Estimates, from a fitted model

# ML-estimated stiffness coefficient C12 [GPa]; ML-estimated Debye temperature θ_D [K]; ML-estimated fusion temperature [kelvins]; ML-estimated polycrystalline bulk modulus [GPa]; ML-estimated atomic volume Ω [Å³]
Ta0.75Mo2.25Au = 178 295 2025 240 16.23
F2 = 3.57 157 78.0 4.0 15.15
KLa2MgF9 = 47.4 362 1236 69 14.29
Ba1.02O2 = 67 329 1566 80 16.40
FePdNi = 139 355 1516 180 12.76
CuH2 = 51 412 599 60 7.43
Co0.46Ge0.54 = 100 411 1240 160 13.25
CeSn2.9In0.1 = 44.3 214 1334 59 26.4
Fe0.06Ni0.94 = 148 463 1648 190 10.96
YGe3 = 50.1 326 1240 78 19.80
RbBaF3 = 22.0 245 1299 38 22.0
PbNi0.31Ta0.69O3 = 88 317 1657 120 13.28
Mo5SiGe2 [I4/mcm] = 165 498 2161 230 14.64
V3InMo2 = 128 402 1773 180 15.31
Cd(BrO3)2 = 21.1 228 617 25 15.61
Cu0.99Au0.01 [Fm-3m] = 123 338 1326 140 11.80
ZnGa = 39.1 293 417 68 16.91
In0.76Pb0.24 = 40.3 101 432 38 27.0
Fe0.07Ni0.93 = 145 461 1647 190 10.97
Os0.6Ru0.4 = 216 497 2835 380 13.82
EuSn2 = 33.2 192 1208 45 28.3
SbF5 = 6.3 234 374 14 15.06
Ba3AlCrO6 = 65 368 2001 110 15.39
AgGa0.95In0.05S2 = 57 251 1235 64 21.5
MgAlCu2 = 76 382 1164 100 14.20
Cs2LiBiCl6 [Fm-3m] = 12.3 171 840 21 30.2
EuI3 = 8.5 116 841 17 39.8
Fe0.8Mn0.2 = 111 439 1577 140 12.05
Rh1.36Zn0.64 = 168 356 1585 190 13.90
GeZn2 [Fm-3m] = 49.4 313 795 72 17.94
Nb0.86Mo0.14 = 140 280 2461 180 17.66